Values estimated by a neural network (not first-principles results).

We ran ML-HSE06 + SOC on CdS0.3125Se0.6875/In0.125Al0.125Ga0.75Sb on ZnTe(001) (remark: this method failed a lab check) and found that its conduction band lineup (In0.125Al0.125Ga0.75Sb measured from CdS0.3125Se0.6875) is 0.75 eV.